Values estimated by a neural network for known or invented materials (not first-principles results)

[ML-r2SCAN+rVV10] Ga2 Pd8 Se1 (C2/m): elastic shear modulus = 34.9 GPa
[ML-DFT-r2SCAN] Pt3 W1(112) surface (I4/mmm): E_vac − EF = 5.35 eV
[ML-DFT-r2SCAN] Ga1 In2 P3 (Cc) (remark: without LO-TO splitting): highest Γ-point phonon frequency = 355 1/cm
[ML-DFT-r2SCAN] Bi1 Ge1 Sr1(0001) surface (P63/mmc): E_vac − EF = 3.64 eV
[ML-DFT-r2SCAN] Pt2ZnAl2 (P-3m1), (0001) surface: specific surface energy = 1.43 J/m2
[ML-r2SCAN with hybrid band edges] a-Ga0.6Pr0.4O1.5 gate dielectric on SiGe (remark: a learned potential made the glass; this method failed a lab check; 4f levels left out): electron barrier height = 1.08 eV
[ML-r2SCAN with HSE06's shift] Hf-La-Zr-O glass (cation ratio Hf:La:Zr = 42:30:28) (remark: a learned potential made the glass; this method failed a lab check): estimated Tauc gap = 5.31 eV
[ML-DFT-r2SCAN] Ba6 Ca7 Sn3 Ti2 (Cmce): electrical resistivity at 300 K = 178 micro-ohm cm
[ML-r2SCAN with hybrid band edges] a-ZrO1.45N0.36 gate dielectric on GaN (remark: a learned potential made the glass; this method failed a lab check): electron barrier height = 0.81 eV
[ML-DFT-r2SCAN] Ca1 F1 P1 Zn1 (P4/nmm), temperature: 300: average LTC at 300 K excluding isotope scattering, from r2SCAN Boltzmann transport calculations = 5.2 W m-1 K-1
[ML-DFT-r2SCAN] P1 Si1 Sr2 (Amm2): plasma energy ħω_p = 2.06 eV
[ML-r2SCAN+rVV10] C28H32UCl10S8 (P-1): estimated energy gap = 0.97 eV
[ML-DFT-r2SCAN] Si0.241B0.253N0.506:H glass (21 at.% H, 2.492 g/cc) (remark: a learned potential made the glass): static dielectric constant = 7.23
[ML-r2SCAN+rVV10] Zn-Mg-Ge-O glass (cation ratio Zn:Mg:Ge = 73:19:8) (remark: a learned potential made the glass): formation energy relative to the pure elements = -1.81 eV atom⁻¹
[ML-r2SCAN+rVV10] W-Sn-Si-O glass (cation ratio W:Sn:Si = 46:38:16) (remark: a learned potential made the glass): elastic modulus = 57 GPa
[ML-DFT-HSE06] Sr2IrAsC (P4/mmm): estimated energy gap = 0.00 eV
[ML-r2SCAN+rVV10 with HSE06 band edges] hexagonal GaS(0001) covered by monoclinic SrAl4O7(100): VBM of SrAl4O7 relative to GaS = -0.32 eV
[ML-DFT-r2SCAN] Sc2In4O9 (P-3c1), temperature: 300: average LTC at 300 K excluding isotope scattering, from r2SCAN Boltzmann transport calculations = 10.1 W m-1 K-1
[ML-r2SCAN+U] B4 Ca2 Cr1 Fe3 O14 (P3m1) (remark: without LO-TO splitting): highest Γ-point phonon frequency = 1307 1/cm
[ML-DFT-r2SCAN] Ac3 Na4 Pu1 S8 (R-3m): average electron effective mass = 21.6 m0
[ML-r2SCAN on a learned potential's paths] FeAu3 (Pm-3m), Au migration by the vacancy mechanism, path: the easiest: activation energy for migration = 0.50 eV
[ML-r2SCAN+rVV10] In7 Si2(001) surface (P21/m): specific surface energy = 0.52 J/m2
[ML-r2SCAN+rVV10] R-3m Bi4Se3(0001) on Cmc21 Si2N2O(010) (remark: this method failed a lab check): ideal work of separation (W_sep) = 0.60 J/m2
[ML-DFT-r2SCAN] B3 Co1 W1 (Cmcm): bulk elastic modulus = 329 GPa